Estimated by a model fitted to DFT

GaS (0001) (P63/mmc) deposited on GaSb (100) (F-43m); ML-estimated r²SCAN+rVV10; work of separation: 0.2 J/m²
Fm-3m TaC(100) on Cmc21 K2S3(010); ML-estimated r²SCAN+rVV10 (remark: this method failed a lab check: work of separation); work of separation: 1 J/m²
ThCu2P2 (0001) (P-3m1) deposited on HfS2 (0001) (P-3m1); ML-estimated r²SCAN+rVV10; work of separation: 0.5 J/m²
Ag3Sn (001) (Pmmn) deposited on Hf (10-11) (P63/mmc); ML-estimated r²SCAN+rVV10; work of separation: 3 J/m²
W(110) on HfSi(111) (FeB structure); ML-estimated r²SCAN+rVV10 (remark: this method has passed no lab check, and failed one on pairs that react); work of separation: 4.4 J/m²
AlB2 (0001) (P6/mmm) deposited on RuP2 (010) (Pnnm); ML-estimated r²SCAN+rVV10 (remark: this method failed a lab check: work of separation); work of separation: 2.6 J/m²
Fe2B (101) (I4/mcm) deposited on GaN (10-10) (P63mc); ML-estimated r²SCAN+rVV10 (remark: this method failed a lab check: work of separation); work of separation: 2.3 J/m²
CoGa3 (100) (P42/mnm) deposited on BaCeO3 (010) (Pnma); ML-estimated r²SCAN+rVV10 (remark: this method failed a lab check: work of separation); work of separation: 1.4 J/m²
Fm-3m Cu(111) on P63cm YInO3(10-10); ML-estimated r²SCAN+rVV10 (remark: this method failed a lab check: work of separation); work of separation: 1.3 J/m²
ZrGe2 (010) (Cmcm) deposited on NbTe2 (10-1) (C2/m); ML-estimated r²SCAN+rVV10; work of separation: 1.3 J/m²
In (101) (I4/mmm) deposited on NbP (101) (I41md); ML-estimated r²SCAN+rVV10; work of separation: 2.1 J/m²
LaCu2 (0001) (P6/mmm) deposited on Zr (10-10) (P63/mmc); ML-estimated r²SCAN+rVV10; work of separation: 3.3 J/m²
ZrW2 (110) (Fd-3m) deposited on PrN (100) (Fm-3m); ML-estimated r²SCAN+rVV10 (remark: this method failed a lab check: work of separation); work of separation: 2.9 J/m²
Sr (10-10) (P63/mmc) deposited on NdGa2 (0001) (P6/mmm); ML-estimated r²SCAN+rVV10; work of separation: 1.9 J/m²
VB2 (10-11) (P6/mmm) deposited on MnF2 (100) (P42/mnm); ML-estimated r²SCAN+rVV10 (remark: this method failed a lab check: work of separation); work of separation: 0.9 J/m²
ZrSi (010) (Cmcm) deposited on K3OI (100) (Pm-3m); ML-estimated r²SCAN+rVV10 (remark: this method failed a lab check: work of separation); work of separation: 1.4 J/m²
Pa (110) (I4/mmm) deposited on W (111) (Pm-3n); ML-estimated r²SCAN+rVV10; work of separation: 4.9 J/m²
Fd-3m YPt2(100) on P42/n Zr3Ge(100); ML-estimated r²SCAN+rVV10; work of separation: 3.7 J/m²
Cmcm ZrSi2(001) on P6/mmm TaB2(10-11); ML-estimated r²SCAN+rVV10; work of separation: 2.6 J/m²
Sr (0001) (P63/mmc) deposited on Nb3Si2 (111) (P4/mbm); ML-estimated r²SCAN+rVV10; work of separation: 1.9 J/m²